formula; symmetry; system; method; remark; result
monolayer SnO on Pd(100); -; -; ML-r2SCAN+rVV10 with HSE06 band edges; this method failed a lab check; electron injection barrier 2.1 eV
Zn0.1875Cd0.8125Se/InP on InAs0.4375P0.5625(001); -; -; ML-HSE06 + spin-orbit coupling; this method failed a lab check; valence band offset E_v(Zn0.1875Cd0.8125Se) − E_v(InP) -0.4 eV
In2O3; Ia-3; Mg on In's site; ML-PBE0; further charges may be stable; (0/-) CTL above the VBM 1.2 eV
Rb2Nb4N3 (rubidium niobium nitride); P-31m, trigonal; (10-10) surface; ML-r²SCAN; -; surface energy 0.5 J/m2
K(110) on Ga2O3(100) (β-gallia structure); -; -; ML-r2SCAN+rVV10 with HSE06 band edges; -; electron injection barrier -0.3 eV
film of TiS on diamond(111); -; -; ML-r2SCAN with HSE06 band edges; this method failed a lab check; electron injection barrier 4.0 eV
BaMn2(SeO3)2Cl2(100) slab; P21, monoclinic; from the bulk band edges; ML-HSE06; -; E_vac − E_VBM 7.3 eV
Au(111)/ML MoTe2 contact; -; -; ML-r2SCAN+rVV10 with HSE06 band edges; this method failed a lab check; electron injection barrier 0.6 eV
YCu2Ga; P-42m; (103) surface; ML-BEEF-vdW, on RPBE's structures; -; C adsorption energy (BEEF-vdW) 2.1 eV
YAg(100) on top of Cu(100), lattice match 2; -; -; ML-r2SCAN+rVV10; this method failed a lab check; separation work 2.9 J/m2
Mg5Cu2N4 (magnesium copper nitride); P4/ncc, tetragonal; -; ML-r²SCAN; -; electron effective mass 0.5 mₑ
HfPdIr intermetallic; Cmcm, orthorhombic; -; ML-r²SCAN; -; unscreened plasma frequency 4.6 eV